A fitted model's guesses for materials that may not exist (not simulated directly).

With ML-r2SCAN+rVV10, we obtain for As₃₈Te₃₇Se₁₄Sn₁₁ glass (remark: a learned potential made the glass) a formation energy E_f of 0.0 eV per atom. Calculations on the triclinic Sr₃VO₅ (001) surface (space group #1) (from the bulk band edges) with ML-HSE06 hybrid DFT yield a VBM depth below vacuum of 2.9 eV. With ML-r2SCAN meta-GGA, we obtain for the monoclinic Rb₃Mg₂Hg₄RuO₁₁ (010) surface (space group #9) a VBM depth below vacuum of 4.3 eV. Calculations on VN/ZnO(0001) with ML-r2SCAN with HSE06 band edges (remark: this method failed a lab check) yield an n-type SBH of -0.3 eV. Calculations on Ta3Ti on amorphous HfO2 with ML-r2SCAN meta-GGA (remark: a learned potential made the glass) yield a W_sep (unrelaxed) of 3.6 J/m2. Calculations on hexagonal C(0001) on cubic SrN₂O₆(100) with ML-r2SCAN+rVV10 with HSE06 band edges (remark: this method failed a lab check) yield an n-type SBH of 0.7 eV. Calculations on tetragonal ThNBr (space group #129) with ML-revTPSS yield a heat of formation of -2.0 eV per atom. Calculations on YScPt4Si2 (space group Amm2) with ML-r2SCAN meta-GGA yield a ρ(300 K) of 32 μΩ cm. Calculations on MnCrNbO6 (space group P42nm) with ML-r2SCAN meta-GGA yield a heat of formation of -2.5 eV per atom. Calculations on the monoclinic RaHf(PO₄)₂ (101) surface (space group #12) (from the bulk band edges) with ML-HSE06 hybrid DFT yield a VBM depth below vacuum of 8.6 eV. Calculations on CdS0.375Se0.625/In0.0625Ga0.9375Sb on In0.4375Ga0.5625As(001) with ML-HSE06 + SOC (remark: this method failed a lab check) yield a CBO (second layer − the first layer) of 0.8 eV. With ML-r2SCAN meta-GGA, we obtain for cubic KAg₃Mg₄F₁₂ (space group #204) a hole effective mass mp* of 25 m_e. With ML-r2SCAN with HSE06 band edges, we obtain for a substitutional chlorine impurity at the fluorine site (Cl_F) in orthorhombic Sr₃Al₂F₁₂ (space group #58) (remark: further charges may be stable) an ε(+1/0) − Ev of 1.9 eV. Calculations on CaGeSe2 (space group Pm) with ML-r2SCAN+rVV10 yield a hole effective mass mp* of 0.4 m_e. Calculations on amorphous Ta65Nb29Zn6 with ML-r2SCAN meta-GGA (remark: a learned potential made the glass) yield a density of 13.5 g/cm^3. With ML-r2SCAN meta-GGA, we obtain for Al₂O₃-TiO₂-La₂O₃ glass (molar ratio 50.8:33.3:15.8) (remark: a learned potential made the glass) a zero-frequency dielectric constant of 15. With ML-r2SCAN+rVV10, we obtain for rhombohedral AcMgGeCl (space group #166) a hole effective mass mp* of 2.0 m_e. Calculations on orthorhombic LuMn₂SiN (space group #63) with ML-r2SCAN meta-GGA yield a bulk elastic modulus of 121 GPa. Calculations on TiO₂-GeO₂-Bi₂O₃-Nb₂O₅ glass (molar ratio 56.8:24.9:11.8:6.5) with ML-r2SCAN+rVV10 (remark: a learned potential made the glass) yield a formation energy E_f of -2.6 eV per atom. Calculations on a vacant phosphorus site (Va_P) in monoclinic CsNa₂P₁₁ (space group #4) (at the chemical potential limit most favorable to the defect) with ML-r2SCAN with HSE06 band edges (remark: further charges may be stable) yield a defect formation energy with EF halfway between the VBM and CBM of 1.5 eV. Calculations on a (100)-oriented surface of monoclinic Ba₂MnV₂O₈(OCl) (space group #11) (from the bulk band edges) with ML-r2SCAN+U yield a VBM depth below vacuum of 6.5 eV. Calculations on SrO-In₂O₃-ZnO glass (molar ratio 60.4:25.8:13.8) with ML-r2SCAN+rVV10 (remark: a learned potential made the glass) yield a density of 5.5 g/cm^3. With ML-r2SCAN meta-GGA, we obtain for the tetragonal TaHf₃ (110) surface (space group #129) a workfunction of 4.3 eV. With ML-r2SCAN+rVV10 with HSE06 band edges, we obtain for the WSi₂(110)/single-layer ZrSe₂ junction (remark: this method failed a lab check) an n-type SBH of 0.3 eV.